Neural-network predictions for real and hypothetical materials (not simulated directly).

formula, space group, theory, estimated band gap [eV]
Na2TiO2S, No. 63, ML-r²SCAN+rVV10, 2.8
ZrTa2, No. 191, ML-DFT (LDA), 0.0
YNi2Pt3, P6/mmm, ML-DFT-r2SCAN, 0.0
Ag3RbBr4, Cmcm, ML-r²SCAN+rVV10, 1.7
Y2IrAl4Ge2, No. 139, ML-DFT-r2SCAN, 0.0
Ba2Ca2P2S, No. 139, ML-r²SCAN+rVV10, 0.8
YW3Au4, R-3m, ML-DFT-r2SCAN, 0.0
BaMnSc2S5, No. 26, ML-r²SCAN+rVV10, 1.4